Surrogate-model predictions

4H-CSi [#186], sulfur–fluorine defect pair (S(Si)–F(i)) / ML-HSE06 (remark: shallow levels aren't counted) / (0/1+) thermodynamic transition level above the valence band edge 2.35 eV
alpha-quartz SiO2 [P3221], C on O's site next to Ga on O's site / ML-estimated HSE06 (remark: shallow levels aren't counted) / (1-/0) thermodynamic transition level above the valence band edge 4.88 eV
c-Si, substitutional nitrogen impurity adjacent to an interstitial vanadium atom / ML-estimated HSE06 (remark: shallow levels aren't counted) / (0/1+) thermodynamic transition level above the valence band edge 0.54 eV
rhombohedral LaAlO3 [R-3c], Ta on Al's site next to a vacancy of La / ML-estimated HSE06 (remark: shallow levels aren't counted) / (2-/1-) thermodynamic transition level above the valence band edge 4.93 eV
β-Ga2O3, copper–vacancy defect pair (Cu(Ga)–V(Ga)) / ML-HSE06 (remark: shallow levels aren't counted) / (1-/0) thermodynamic transition level above the valence band edge 1.65 eV
wurtzite BeO [P63mc], P on O's site next to interstitial H / ML-estimated HSE06 (remark: shallow levels aren't counted) / (2-/0) thermodynamic transition level above the valence band edge 7.27 eV
monoclinic HfO2, vacancy–chromium defect pair (V(Hf)–Cr(i)) / ML-predicted HSE06 (remark: shallow levels aren't counted) / (1+/2+) thermodynamic transition level above the valence band edge 1.68 eV
m-O2Zr, calcium–cobalt defect pair (Ca(Zr)–Co(i)) / ML-HSE06 (remark: shallow levels aren't counted) / (3-/2-) thermodynamic transition level above the valence band edge 5.17 eV